Rough figures, taken from calculations and perturbed at random

The F_N-Sc_Ga pair in wurtzite GaN was studied in approximate HSE06, where its binding energy (positive if they attract) (F_N(0) + Sc_Ga(0) → F_N–Sc_Ga(0)) equals 0.63 eV.
Within approximate HSE06, Si on the Hf site next to an O vacancy in polar orthorhombic HfO2 is found to have an energy released by the reaction Si_Hf(-2) + v_O(-2) → Si_Hf–v_O(-4) of 1.13 eV.